The following values are all machine-learning estimates of the named functional's results, rather than calculations or measurements. Some random noise has been added.

Note on the interface between Bi(0001) and Mo-ended rhombohedral MoB2-type MoB2(0001) containing S at a dose of 1.3e15 cm^-2 (remark: not checked against measurements): relaxed interfacial work of separation with estimated r2SCAN is 0.1 J/m².
The predicted work of separation (relaxed separated slabs minus the joined interface, per unit area, with the impurity on its preferred side) for Pb(001) bonded to Al-ended Ti2AlN(0001) (211 MAX structure) with 4.8 atoms of Mg per square nanometre in between (remark: not checked against measurements), using estimated r2SCAN, is 0.8 J/m2.
For the relaxed separation work (lower of the values for leaving the impurity on the film or on the substrate) of an interface holding H at an areal density of 13.3 nm^-2 between Os(0001) and rutile-type TiO2(100) (remark: not checked against measurements), estimated r2SCAN yields 0.1 J/m2.
Property: relaxed separation energy per unit area; system: a layer of Cr(110) on a substrate of Ta2O5(111) (B-type pentoxide structure) with 9.0 atoms of Si per square nanometre sandwiched between them (remark: this method failed a lab check: a work of adhesion's change between two substrates); estimated r2SCAN+rVV10 value: about 1.19 J/m².
For reference, the estimated r2SCAN relaxed work of separation (cost per unit area of detaching the film, with the impurity on the more favourable face) for the Pd(001)/Al2O3(11-20) (corundum structure) boundary decorated with 9.8 atoms/nm² of S (remark: not checked against measurements) is 0.0 J/m2.
For reference, the estimated r2SCAN relaxed work of separation (cost per unit area of detaching the film, with the impurity on the more favourable face) for the Al3Sc(111)/TiSi(001) (FeB structure) interface with B at 0.40 monolayer coverage (remark: not checked against measurements) is 2.5 J/m2.
The table lists the estimated r2SCAN film-substrate work of separation (including relaxation, with the impurity remaining on the surface where it is more stable) for Re(0001) on rock salt-type NbN(001) with Cl at 1/2 monolayer coverage where the two meet (remark: not checked against measurements) as about 0.4 J/m2.
The short answer is that the estimated r2SCAN separation energy per unit area (after relaxation, impurity kept on the side that minimizes the energy) for a film of Na(110) on Ru-ended RuSi(111) (caesium chloride structure) with N at 8.2 atoms per nm² at the interface (remark: not checked against measurements) is 2.00 J/m2.
With estimated r2SCAN+rVV10, the work of separation (relaxed separated slabs minus the joined interface, per unit area, with the impurity on its preferred side) for Zn(0001)/rhombohedral trifluoride-type AlF3(11-20) with 0.71 ML of H between film and substrate (remark: this method failed a lab check: a work of adhesion's change between two substrates) is about 0.6 J/m2.
The estimated r2SCAN value of the relaxed separation energy per unit area for Rh(001)/LaScO3(100) (orthorhombic perovskite structure) with 14.2 atoms of O per square nanometre between film and substrate (remark: not checked against measurements) is 0.9 J/m2.
The estimated r2SCAN+rVV10 number for the work of separation of the Sb(0001)/S-ended 211 MAX-type Ti2SC(0001) boundary decorated with 2.8 atoms/nm² of B (remark: this method has passed no lab check, and failed one on pairs that react) is 0.40 J/m2.
The estimated r2SCAN+rVV10 result for the interfacial work of separation of the interface between Ru(0001) and BaO-ended cubic perovskite-type BaZrO3(001) containing N impurities at 9.5e14 cm⁻² (remark: this method failed a lab check: a work of adhesion's change between two substrates) is 1.0 J/m².
The relaxed adhesion energy (work per area to split the interface, minimized over which surface keeps the impurity) that estimated r2SCAN assigns to an overlayer of Tl(0001) on PtCoO2(11-20) (delafossite structure) with an amount of N equivalent to 0.50 ML at the buried interface (remark: not checked against measurements) is 1.2 J/m2.
Density functional theory with estimated r2SCAN puts the interfacial work of separation (both surfaces relaxed, impurity retained by the one that binds it more strongly) for the In(101)/Al-ended LiAlO2(101) (γ-LiAlO2 structure) interface after the addition of 4.8 atoms/nm² of N (remark: not checked against measurements) at 1.5 J/m2.
